Rough figures, taken from calculations and perturbed at random

crystal; symmetry; case; functional; -2/-3 level relative to the VBM [eV]
HfO2; Pca21; vacancy of Hf next to a vacancy of O; approximate HSE06; 4.55